Task: estimate the ML-DFT-r2SCAN result for Li8ZrTiO8 in P21/c.
Answer: electronic part of the relative permittivity at the r²SCAN level 3.5

Q: What does ML-DFT-r2SCAN give for SrV4Zn7Co4O24 in P2/c?
A: The electronic contribution to the dielectric constant is 6.3.

Q: What does ML-DFT-HSE06 give for DySBr in Pmmn?
A: The electronic contribution to the dielectric constant is 4.2.

Q: What does ML-DFT-r2SCAN give for NaGaTiGeO6 in #8?
A: The electronic contribution to the dielectric constant is 3.8.

Task: estimate the ML-DFT-HSE06 result for BaAg2HfF8 in #10.
Answer: electronic contribution to the dielectric constant 2.4

Q: What does ML-DFT-HSE06 give for TiGe2O6 in #15?
A: The electronic contribution to the dielectric constant is 3.5.

Q: What does ML-r2SCAN+U+rVV10 and HSE06 give for Cs2NaTiCl6 in #225?
A: The electronic contribution to the dielectric constant is 2.9.

Task: estimate the ML-DFT-r2SCAN result for Bi3O4F in #166.
Answer: electronic contribution to the dielectric constant 5.3

Task: estimate the ML-DFT-r2SCAN result for NiF2 (nickelous fluoride) in #15.
Answer: electronic contribution to the dielectric constant 2.6

Q: What does ML-DFT-r2SCAN give for GaScO3 in C2/m?
A: The electronic contribution to the dielectric constant is 3.9.

Q: What does ML-r2SCAN+U and HSE06 give for CsMn(CO)3 in Fm-3m?
A: The electronic contribution to the dielectric constant is 2.8.

Task: estimate the ML-DFT-r2SCAN result for NaRaHfNbO6 in #216.
Answer: electronic part of the relative permittivity at the r²SCAN level 4.8

Q: What does ML-DFT-r2SCAN give for Ag2B2Se3S in #5?
A: The electronic part of the relative permittivity at the r²SCAN level is 7.9.

Task: estimate the ML-DFT-HSE06 result for Cu3(TeO3)2F2 in #12.
Answer: electronic contribution to the dielectric constant 3.7

Task: estimate the ML-DFT-r2SCAN result for RbNbO3 (rubidium niobate) in #194.
Answer: electronic contribution to the dielectric constant 4.5

Task: estimate the ML-DFT-r2SCAN result for LaAlO3 (lanthanum aluminium oxide) in #140.
Answer: electronic contribution to the dielectric constant 4.4

Q: What does ML-DFT-r2SCAN give for TlHg2I5 in #11?
A: The electronic contribution to the dielectric constant is 5.7.

Q: What does ML-DFT-HSE06 give for BaZrSi3O9 (barium zirconium trisilicate) in #188?
A: The electronic contribution to the dielectric constant is 2.7.

Task: estimate the ML-DFT-r2SCAN result for La2Hf2O7 (LHO) in #36.
Answer: electronic contribution to the dielectric constant 4.3

Q: What does ML-HSE06, on the structure from r2SCAN+U give for KLiSi10O21 in #13?
A: The electronic contribution to the dielectric constant is 2.3.

Task: estimate the ML-HSE06, on the structure from r2SCAN result for Ba8Ta14WTcO48 in #149.
Answer: electronic contribution to the dielectric constant 3.6

Q: What does ML-r2SCAN and r2SCAN+rVV10 give for Cs4Bi2S5 in #8?
A: The electronic contribution to the dielectric constant is 4.2.

Task: estimate the ML-DFT-HSE06 result for Rb3Fe8Ag3I6Cl32 in #2.
Answer: electronic contribution to the dielectric constant 4.9

Q: What does ML-DFT-r2SCAN give for TaZn3Fe4CoBiO14 in #1?
A: The electronic contribution to the dielectric constant is 5.8.